ML-r2SCAN gives CoHf₃C (space group Cmcm, orthorhombic) an imaginary dielectric function ε_2(633 nm) of 21.
ML-r2SCAN gives Ca4Ir2Pd5 (space group P2/m) an imaginary dielectric function ε_2(633 nm) of 18.